# ML estimates for materials that may not exist (not first-principles results)

Within ML-r²SCAN, Al₄WNb in F4̄3m is found to have an estimated band gap of 0.00 eV.
The (010) surface of NaLaAgSi3 in Fmmm was studied in ML-r²SCAN, where its surface energy equals 0.89 J m⁻².
C9H6AuClN3SbS3 in P-1 was studied in ML-r2SCAN+rVV10, where its m_e* equals 3.4 mₑ.
Y₂SiO₅(201̄) grown on rhombohedral BaTiO₃(112̄0) was studied in ML-r2SCAN+rVV10 with HSE06 band edges, where its valence band offset of Y₂SiO₅ with respect to BaTiO₃ equals -0.27 eV.
Within ML-r²SCAN, Ca2MgWN4 in Pmn21 is found to have a m_e* of 1.62 mₑ.
The (10-11) surface of MgSe in P63/mmc was studied in ML-r²SCAN, where its ionisation energy equals 5.30 eV.
Fe3Si2GeRu12 in P-6m2 was studied in ML-r²SCAN, where its resistivity ρ at 300 K equals 74 micro-ohm cm.
Within ML-r²SCAN, amorphous Zr33Zn29N38 (remark: a learned potential made the glass) is found to have an energy of formation of -1.03 eV per atom.